Neural-network predictions

* interface of Ge with AlAs₀.₅₆₂₅P₀.₄₃₇₅ grown on GaAs(001): ML-HSE06 + SOC (remark: this method failed a lab check) electron barrier from the first layer into the second -0.2 eV
* In0.3125Ga0.6875P/MgS0.8125Se0.1875 on GaAs(110): ML-HSE06 + SOC (remark: this method failed a lab check) electron barrier from the first layer into the second 0.3 eV
* GaAs/GaAs0.8125P0.1875 on GaSb(001): ML-HSE06 + SOC (remark: this method failed a lab check) electron barrier from the first layer into the second 0.1 eV
* AlSb/In0.875Al0.125As on GaAs(001): ML-HSE06 + SOC (remark: this method failed a lab check) electron barrier from the first layer into the second -0.4 eV
* interface of Ge with Si₀.₆₈₇₅Ge₀.₁₈₇₅Sn₀.₁₂₅ grown on Si₀.₂₅Ge₀.₇₅(001): ML-HSE06 + SOC (remark: this method failed a lab check) electron barrier from the first layer into the second -0.3 eV
* interface of In₀.₈₁₂₅Al₀.₁₈₇₅As₀.₃₇₅P₀.₆₂₅ with GaAs₀.₅Sb₀.₅ grown on InAs(110): ML-HSE06 + SOC (remark: this method failed a lab check) electron barrier from the first layer into the second 0.0 eV
* interface of AlAs₀.₈₇₅Sb₀.₁₂₅ with In₀.₆₈₇₅Ga₀.₃₁₂₅As₀.₃₇₅P₀.₆₂₅ grown on MgS₀.₆₈₇₅Se₀.₃₁₂₅(110): ML-HSE06 + SOC (remark: this method failed a lab check) electron barrier from the first layer into the second -0.4 eV
* interface of GaP with Al₀.₁₈₇₅Ga₀.₈₁₂₅As₀.₈₇₅P₀.₁₂₅ grown on AlAs₀.₃₇₅P₀.₆₂₅(001): ML-HSE06 + SOC (remark: this method failed a lab check) electron barrier from the first layer into the second 0.2 eV
* interface of Zn₀.₅Cd₀.₅Se with Al₀.₅Ga₀.₅As grown on GaAs(001): ML-HSE06 + SOC (remark: this method failed a lab check) electron barrier from the first layer into the second 0.8 eV
* interface of GaAs with In₀.₁₈₇₅Al₀.₈₁₂₅As₀.₅₆₂₅Sb₀.₄₃₇₅ grown on InP(001): ML-HSE06 + SOC (remark: this method failed a lab check) electron barrier from the first layer into the second 0.7 eV
* interface of In₀.₁₈₇₅Al₀.₇₅Ga₀.₀₆₂₅As₀.₁₈₇₅P₀.₈₁₂₅ with In₀.₂₅Al₀.₇₅P grown on InP(001): ML-HSE06 + SOC (remark: this method failed a lab check) electron barrier from the first layer into the second 0.0 eV
* InAs/In0.1875Al0.8125As0.3125Sb0.6875 on GaAs(001): ML-HSE06 + SOC (remark: this method failed a lab check) electron barrier from the first layer into the second 0.7 eV
* Cd0.875Mg0.125Se/Al0.6875Ga0.3125Sb on InAs(001): ML-HSE06 + SOC (remark: this method failed a lab check) electron barrier from the first layer into the second 1.1 eV
* interface of In₀.₂₅Al₀.₇₅As with AlAs₀.₅Sb₀.₅ grown on InP(110): ML-HSE06 + SOC (remark: this method failed a lab check) electron barrier from the first layer into the second 0.1 eV
* In0.9375Ga0.0625As0.5625P0.4375/In0.4375Al0.5625As0.4375Sb0.5625 on Al0.9375Ga0.0625Sb(001): ML-HSE06 + SOC (remark: this method failed a lab check) electron barrier from the first layer into the second 0.8 eV
* AlAs/In0.5Al0.5As0.8125P0.1875 on In0.9375Ga0.0625P(001): ML-HSE06 + SOC (remark: this method failed a lab check) electron barrier from the first layer into the second 0.0 eV